Machine-learning estimates, not calculations

Calculations on vacancy-mediated I_O (V_O partner) [+3] in Y3Al5O12 (garnet) with ML-r2SCAN yield a migration barrier of 2.43 eV. Calculations on Si interstitial in the 0 charge state in ZnO (wurtzite) with estimated HSE06 yield a migration barrier of 0.98 eV. With estimated HSE06, we obtain for interstitial P in the 0 charge state in SiC (4H) a long-range migration barrier of 1.5 eV. Calculations on vacancy-assisted Te on O sites (with V_O), q = 0 in Sc2O3 (Ia-3) (bixbyite) with ML-HSE06 yield a hopping barrier for long-range diffusion of 3.41 eV. With estimated r2SCAN, we obtain for the interstitial Ti atom, q = +2 in bixbyite In2O3 a migration enthalpy of 1.6 eV. With surrogate r2SCAN, we obtain for mobile interstitial La carrying total charge +3 in GaSb (zinc-blende) an energy barrier for diffusion (excluding formation) of 1.49 eV. Calculations on vacancy-assisted La on Ga sites (with V_Ga) in the -3 charge state in β-Ga2O3 with ML-HSE06 yield a hopping barrier for long-range diffusion of 2.4 eV. With ML-predicted r2SCAN, we obtain for interstitial Ga atoms with charge -1 in Si3N4 (P63/m) (β-phase) a migration barrier of 0.21 eV. Calculations on interstitially diffusing Mn, q = 0 in ZrO2 (tetragonal) with surrogate r2SCAN yield a migration enthalpy of 1.6 eV. With ML-estimated HSE06, we obtain for the interstitial Pd atom carrying total charge +2 in polar orthorhombic HfO2 a hopping barrier for long-range diffusion of 2.26 eV. Calculations on Cl interstitial [+3] in hexagonal La2O3 with ML-predicted r2SCAN yield an energy barrier for diffusion (excluding formation) of 1.59 eV. Calculations on W interstitial in the +2 charge state in SnO2 (P42/mnm) (rutile) with ML-estimated r2SCAN yield a long-range migration barrier of 1.45 eV.